Machine-learning estimates, not calculations

formula & theory & remark & work of separation per unit area [J m-2] \\
\hline
cubic Li(110)/cubic Pd3Sn(100) interface & ML-r²SCAN+rVV10 & - & 3 \\
hexagonal Zr5Al3C(0001)/orthorhombic TiGe2(001) interface & ML-r²SCAN+rVV10 & - & 3.2 \\
monoclinic NbAs2(20-1)/cubic Tl2PtCl6(100) interface & ML-r²SCAN+rVV10 & this method failed a lab check: work of separation & 0.5 \\
orthorhombic SrZrO3(101)/orthorhombic Rb2Se3(010) interface & ML-r²SCAN+rVV10 & - & 0.8 \\
cubic HoTe(100)/cubic Nb3Ge(110) interface & ML-r²SCAN+rVV10 & - & 2.2 \\
trigonal Ti3O(0001)/cubic HoTl(100) interface & ML-r²SCAN+rVV10 & - & 3.3 \\
rhombohedral Pt3Te4(0001)/orthorhombic PdGe(011) interface & ML-r²SCAN+rVV10 & - & 0.9 \\
hexagonal Co(0001)/hexagonal K3As(0001) interface & ML-r²SCAN+rVV10 & this method failed a lab check: work of separation & 0.7 \\
P42/nmc HfO2(001) on I-42d CuBS2(101) & ML-r²SCAN+rVV10 & - & 0.8 \\
P42/mnm V8N(100) on Im-3 IrAs3(100) & ML-r²SCAN+rVV10 & this method failed a lab check: work of separation & 4.6 \\
tetragonal PbTiO3(100)/cubic NaBr(110) interface & ML-r²SCAN+rVV10 & - & 0.8 \\
cubic ZrC(100)/orthorhombic Gd3NbO7(010) interface & ML-r²SCAN+rVV10 & this method failed a lab check: work of separation & 1 \\
P-3m1 SiTe2(0001) on P6222 NbSi2(0001) & ML-r²SCAN+rVV10 & - & 1.4 \\
orthorhombic TaVO5(100)/tetragonal HfO2(001) interface & ML-r²SCAN+rVV10 & - & 0.4 \\
cubic ErMg(100)/cubic PtAs2(100) interface & ML-r²SCAN+rVV10 & this method failed a lab check: work of separation & 3.2 \\
R-3m GeSb2Te4(0001) on I4/mmm Tb2O2Te(101) & ML-r²SCAN+rVV10 & - & 0.4 \\